# Estimates from a network trained on simulations for materials that may not exist (not calculations)

We ran ML-r²SCAN+rVV10 on Si₁₅.₇Nb₉.₅Zr₈.₉O₅₂.₁N₁₃.₈ glass (remark: a learned potential made the glass) and found that its modulus of elasticity is 103 GPa.
When a neutral sulfur monovacancy in orthorhombic AgSr₂GaS₄ (silver strontium gallium sulfide) (space group Pmn2₁) (S-rich) is calculated with ML-r²SCAN, the E_f is 2.84 eV.
When a fluorine dopant on a sulfur site in trigonal scandium sesquisulfide (Sc₂S₃) (space group P3̄m1) is calculated with ML-DD-RSH-CAM (remark: further charges may be stable), the ε(0/-1) − Ev is 2.89 eV.
When an interstitial zinc atom in monoclinic monocalcium silicate (CaSiO₃) (space group C2/c) (in the growth that favours it most) is calculated with ML-r²SCAN with HSE06 band edges (remark: further charges may be stable), the formation energy for EF in the middle of the band gap is 1.51 eV.
When rhombohedral BaTlF₆ (barium thallium fluoride) (space group R3̄m) is calculated with ML-r²SCAN, the estimated band gap is 0.00 eV.
When the VRbP₂S₆ bilayer is calculated with ML-r²SCAN+rVV10 (remark: this method failed a lab check), the work of adhesion is 0.224 J m⁻².
When RbLaS₂ (101̄4) on InP (110) is calculated with ML-r²SCAN+rVV10 (remark: this method failed a lab check), the interfacial work of separation is 0.57 J m⁻².
We ran ML-r²SCAN on the crystalline Nb₃W/SiO₂ interface (remark: a learned potential made the glass) and found that its work of separation W_sep without relaxation is 2.37 J m⁻².
We ran ML-r²SCAN on tetragonal Sr₂MgAu₄Ge₃ (strontium magnesium gold germanide) (space group P4̄m2) and found that its modulus of rigidity (G) is 27.9 GPa.
When tetragonal Y₂Ti₁₂Be₃AgIr₁₁ (space group P4/mmm) is calculated with ML-r²SCAN, the estimated band gap is 0.00 eV.
We ran ML-r²SCAN+U on Na2TiV2O6 (space group C2/m) and found that its average electron effective mass is 3.7 m_0.
When the (001) surface of ZrO(O2) (space group P21/m) is calculated with ML-r²SCAN, the ionization potential is 8.08 eV.
When the (100) facet of tetragonal SrTiC (strontium titanium carbide) (space group P4/nmm) is calculated with ML-r²SCAN, the work function φ is 2.76 eV.
When rhombohedral CsYSc₂Te₄ (cesium yttrium scandium telluride) (space group R3m) is calculated with ML-HSE06, the estimated band gap is 0.00 eV.
We ran ML-r²SCAN+rVV10 on a film of CuZn (110) on corundum-structured In₂O₃ (011̄2) (remark: this method failed a lab check) and found that its interfacial work of separation is 1.62 J m⁻².
We ran ML-r²SCAN on rhombohedral intermetallic Hf₂Ti₃Rh (space group R3̄m) and found that its bulk modulus B0 is 137 GPa.
When (Si₀.₉₈Sn₀.₀₂)O₂ glass is calculated with ML-r²SCAN (remark: a learned potential made the glass), the static relative permittivity εr is 3.85.
We ran ML-r²SCAN+rVV10 on monoclinic Ni₃SnTe₅ (nickel tin telluride) (space group P2/m) and found that its bulk modulus B0 is 69 GPa.
When Mo₃Ge (100)/ThOTe (001) is calculated with ML-r²SCAN+rVV10 with HSE06 band edges (remark: this method failed a lab check), the Ec − EF at the interface is -0.19 eV.
We ran an ML model of a dielectric-dependent hybrid + SOC on the β-Ga₀.₇₅Al₁.₂₅O₃/β-Ga₁.₇₅In₀.₂₅O₃ heterojunction (substrate: β-Al₁.₂₅Ga₀.₇₅O₃(001)) (remark: this method failed a lab check) and found that its conduction band offset ΔEc (positive if lower in β-Al₁.₂₅Ga₀.₇₅O₃) is -1.47 eV.
When the SrSn₀.₅Zr₀.₅O₃/LaLuO₃ heterojunction (substrate: PbHfO₃(001)) is calculated with an ML model of a dielectric-dependent hybrid + SOC (remark: this method failed a lab check), the conduction band offset ΔEc (positive if lower in SrZr₀.₅Sn₀.₅O₃) is 0.99 eV.
We ran ML-r²SCAN on a learned potential's paths on Ba migration by the vacancy mechanism in BaRh2As2 (space group I4/mmm) (path: the easiest) and found that its E_mig is 1.38 eV.
When Gd migration by the vacancy mechanism in GdGaO3 (space group Pnma) (charge: 3, path: the easiest) is calculated with ML-r²SCAN on a learned potential's paths, the E_mig is 3.83 eV.
When the crystalline WZr/SiO₂ interface is calculated with ML-r²SCAN (remark: a learned potential made the glass), the work of separation W_sep without relaxation is 3.05 J m⁻².
We ran ML-r²SCAN+rVV10 with HSE06 band edges on Nb (110)/CaMg₂N₂ (0001) (remark: this method failed a lab check) and found that its Ec − EF at the interface is 1.62 eV.
We ran ML-r²SCAN with HSE06 band edges on a native oxygen interstitial in monoclinic bismuth orthotantalate (BiTaO₄) (space group C2/c) (remark: further charges may be stable) and found that its ε(+1/0) − Ev is 0.81 eV.
When the Nb₃Tc/HfO₂ interface, with 4.5 interfacial O atoms per nm² is calculated with ML-r²SCAN (remark: a learned potential made the glass), the work of separation W_sep without relaxation is 3.35 J m⁻².
We ran ML-r²SCAN+rVV10 on monoclinic Tl₂CoReIBr₇ (space group P2₁/m) and found that its estimated band gap is 0.64 eV.
When Bi₁₄Ga₁₁.₅Ta₁₀.₄O₆₄.₂ glass is calculated with ML-r²SCAN+rVV10 (remark: a learned potential made the glass), the modulus of elasticity is 68 GPa.
When a native oxygen interstitial in hexagonal Nd₂Si₃O₉ (space group P6₃/mcm) is calculated with ML-DD-RSH-CAM (remark: further charges may be stable; 4f levels left out), the ε(+1/0) − Ev is 2.43 eV.
When a gallium dopant on an aluminum site in tetragonal AgCd₂AlTe₄ (silver cadmium aluminum telluride) (space group I4̄2m) is calculated with ML-HSE06 (remark: further charges may be stable), the ε(0/-1) − Ev is 1.95 eV.
When cobalt-scandium-boron glass (59 at.% Co, 12 at.% Sc and 29 at.% B) is calculated with ML-r²SCAN (remark: a learned potential made the glass), the formation energy is -0.14 eV atom⁻¹.